# Neural-network predictions for real and hypothetical materials

H-terminated diamond(111) with an YPb2 overlayer | ML-r2SCAN with HSE06 band edges (remark: this method failed a lab check) | electron barrier: 4.56 eV
YIn on c-BN(110) | ML-r2SCAN with HSE06 band edges (remark: this method failed a lab check) | electron barrier: 2.67 eV